Estimates for ideal, clean interfaces

ML-r²SCAN+rVV10 gives hexagonal NbSe2(0001)/orthorhombic ZrSi(001) a work of separation of 1.44 J/m².

ML-r²SCAN+rVV10 gives cubic ZnGa2O4(111)/hexagonal perovskite Ba5Nb4O15(0001) a work of separation of 2.15 J/m².

ML-r²SCAN+rVV10 predicts that Cd(0001) on Zr-ended ZrB2(0001) (aluminium diboride structure) (remark: this method has passed no lab check, and failed one on pairs that react) has a work of separation of 2.79 J/m².

ML-r²SCAN+rVV10 gives hexagonal Sc5Ge3(0001)/tetragonal FePd(001) a work of separation of 3.34 J/m².

ML-r²SCAN+rVV10 predicts that orthorhombic VB(010)/rhombohedral BaSnF6(11-20) (remark: this method failed a lab check: work of separation) has a work of separation of 1.97 J/m².

ML-r²SCAN+rVV10 predicts that P-3m1 Sb2Te(0001) on I4/mmm OsAl2(001) (remark: this method failed a lab check: work of separation) has a work of separation of 1.08 J/m².

ML-r²SCAN+rVV10 predicts that orthorhombic YGe3(021)/cubic Cs2PtCl6(111) (remark: this method failed a lab check: work of separation) has a work of separation of 0.36 J/m².

ML-r²SCAN+rVV10 gives cubic ScPd3(111)/rhombohedral RhF3(0001) (remark: this method failed a lab check: work of separation) a work of separation of 3.17 J/m².